## BaCdSbF [P4/nmm, No. 129]
ML-HSEsol results
static εr: 17.3

## Sr5Bi3F [I4/mcm]
ML-r2SCAN and r2SCAN+rVV10 results
static εr: 22.3

## Nb2W4O17 [P-1, No. 2]
ML-DFT (r2SCAN) results
static εr: 51.1

## Ra3SrSi2O8 [P-3m1, No. 164]
ML-DFT (r2SCAN) results
static εr: 18.7

## BeGa4P4Se [P21/c, No. 14]
ML-DFT (r2SCAN) results
static εr: 10.8

## La3YZr4O14 [C2/m, No. 12]
ML-DFT (r2SCAN) results
static εr: 34.3

## C7H12INO [P-1]
ML-DFT (r2SCAN) results
static εr: 4.18

## KCeAs2S5 [C2/c, No. 15]
ML-r2SCAN+rVV10 and HSE06 results
static εr: 11.8

## ZnCa(O2)2 [P-1, No. 2]
ML-PBE0 results
static εr: 9.4

## Rb3InSe3 [C2/m, No. 12]
ML-r2SCAN and r2SCAN+rVV10 results
static εr: 7.4

## Hf14ZrWO32 [P1, No. 1]
ML-DFT (r2SCAN) results
static εr: 19.2

## RbTaNb2O8 [Cmcm, No. 63]
ML-DFT (r2SCAN) results
static εr: 18.8

## Co6Mg7F26 [Immm]
ML-DFT (r2SCAN) results
static εr: 6.00

## Zr2FeZnSb2 [I-42d, No. 122]
ML-DFT (r2SCAN) results
static εr: 35.2

## AgB26N27 [Cm, No. 8]
ML-DFT (r2SCAN) results
static εr: 6.40

## Na8HfGe7As8O40 [C2/m]
ML-DFT (r2SCAN) results
static εr: 11.5